- Bi2PdAs [P4mm], (001) facet: ML-DFT (r2SCAN) DFT-r2SCAN adsorption energy of atomic fluorine -0.22 eV
- AgCaP [P4/nmm], (112) facet: ML-DFT (r2SCAN) DFT-r2SCAN adsorption energy of atomic oxygen -0.08 eV
- Ba6SiTe5 [P-3m1], (01-14) facet: ML-RPBE E_ad of H using RPBE -0.28 eV
- Hf3Fe4Ge4 [Immm], (011) surface: ML-RPBE *CO adsorption energy ΔE from RPBE -1.71 eV
- Mg6CaGe2 [Amm2], (110) facet: ML-RPBE E_ad of C using RPBE 2.83 eV
- AuAgTi2 [Cmcm], (101) facet: ML-RPBE E_ad of O using RPBE -2.46 eV
- Am2Ta2O7 [Fd-3m], (210) surface: ML-DFT (r2SCAN) DFT-r2SCAN adsorption energy of atomic carbon 3.32 eV
- Ga2CdSiP4 [I-4], (112) facet: ML-RPBE E_ad of N using RPBE 0.51 eV
- CdAg4Si2S7 [Cc], (010) facet: an ML model of the study of adsorption in HSE06+D4 (starting from r2SCAN's structures) H adsorption energy (HSE06+D4) 0.10 eV
- LaTi4CrN4 [F-43m], (311) surface: ML-RPBE E_ad of N using RPBE -2.22 eV
- Ru2Sn [Pnma], (210) surface: ML-RPBE E_ad of O using RPBE 0.16 eV
- ReSr2N3 [Cmce], (010) facet: ML-RPBE *OH adsorption energy ΔE from RPBE -0.95 eV